Calculated results with some random noise added

1. diamond cubic silicon, Oᵢ–B_Si complex: approximate HSE06 binding energy (neutral defects, energy released on pairing) 0.25 eV
2. 3C-silicon carbide, Cl interstitial migration, singly negative: approximate r2SCAN (remark: At the lowest form or the saddle a carrier is only weakly bound, and spreads over much of the supercell) E_mig for 3D diffusion 1.29 eV
3. monoclinic hafnia, vacancy-mediated Si diffusion on the Hf sublattice, net charge -4: approximate r2SCAN migration barrier Em in the [1 -1 -1] direction 5.22 eV
4. wurtzite gallium nitride, Ca_Ga–Al_Ga complex: approximate HSE06 binding energy (Al_Ga× + Ca_Ga′ → (Al_Ga-Ca_Ga)′, energy released on pairing) 0.37 eV
5. 2H-aluminum nitride, Zn_Al–Si_Al complex: approximate HSE06 binding energy (EF at the VBM, energy released on pairing) -0.01 eV
6. zinc-blende gallium arsenide in F-43m, No. 216, V_As–Be_Ga complex: approximate HSE06 (remark: v_As can rearrange into a lower defect) binding energy (Be_Ga′ + V_As• → (Be_Ga-V_As)×, energy released on pairing) 0.63 eV
7. diamond-cubic germanium, Sb interstitial migration, singly positive: approximate r2SCAN E_mig for 3D diffusion 0.6 eV
8. HfZrO4 in Pc, La on Hf's site next to Y on Zr's site, an ordered alloy: approximate HSE06 (remark: the host may rearrange around La_Hf–Y_Zr(+2); the host may rearrange around La_Hf–Y_Zr(+1)) E_CBM - E(+2/+1) 5.15 eV
9. baddeleyite (zirconium dioxide), Mg_Zr–Mg_Zr complex: approximate HSE06 (remark: the host may rearrange around Mg_Zr–Mg_Zr(0)) binding energy (neutral defects, energy released on pairing) 0.81 eV
10. low quartz (silica), V_O–As_Si complex: approximate HSE06 binding energy (neutral defects, energy released on pairing) 2.76 eV
11. 2H-MoS2 in P63/mmc, Cl on S's site next to F on S's site: approximate HSE06 E_CBM - E(0/−1) 0.3 eV